Estimates from a network trained on simulations for possibly hypothetical materials:

| formula | space group | functional | predicted E_gap [eV] |
|---|---|---|---|
| Bi6GeTe10 | I41/acd | ML-r2SCAN+D4 | 0.7 |
| Ga3Mn2 intermetallic | P-3m1 | ML-r2SCAN+rVV10 | 0.0 |